All values below are estimates from a machine-learned model of what the named method would give, not calculations or measurements. Some random noise has been added.

The surrogate HSE06 data give the neutral binding energy (referenced to the two isolated neutral defects, positive if pairing is favoured) for a single La atom replacing Ge next to a single H interstitial in SiGe, ordered as zinc blende (the real alloy is random) as 2.71 eV.
For the binding energy (separated minus paired, all defects neutral) of the 1NN complex of substitutional Ge on the Sr site with interstitial Pd in tetragonal SrTiO3, surrogate HSE06 yields 2.3 eV.
Modelling the Ag(111)/ε-TaN-type TaN(10-11) stack with H at an areal density of 6.0 nm^-2 between the layers (remark: not checked against measurements) with surrogate r2SCAN, one finds that the separation energy per unit area (after relaxation, impurity kept on the side that minimizes the energy) is 0.60 J/m2.
Modelling the Bi(0001)-on-V-ended VB2(0001) (aluminium diboride structure) interface carrying 13.0 atoms of N per square nanometre (remark: this method has passed no lab check, and failed one on pairs that react) with surrogate r2SCAN+rVV10, one finds that the work of separation (relaxed, with the impurity staying on whichever surface gives the lower energy) is about 0.6 J/m².
Property: energy of segregation (dopant at the optimal interface site minus dopant in the semiconductor); system: the HfB2/Si(001) interface with Se on the Si sublattice (remark: an idealized interface); surrogate r2SCAN value: about -2.40 eV.
For a system consisting of the defect formed when the As monovacancy captures an extra Co atom between lattice sites in GaAs, the surrogate HSE06 binding energy (neutral pair relative to its separate neutral parts, positive if bound) is 2.8 eV.
Surrogate r2SCAN work of adhesion (energy per area to part the interface into relaxed surfaces, leaving the impurity where the energy is lower) for Zn(0001) bonded to β-gallia-type Ga2O3(100) with an amount of O equivalent to 0.72 ML in between (remark: not checked against measurements): about 0.37 J/m2.
The predicted pair binding strength (energy by which the neutral pair lies below its separate neutral constituents) for Fe on a host lattice site in the first coordination shell of Fe occupying one Si site in silicon, using surrogate HSE06, is 1.20 eV.
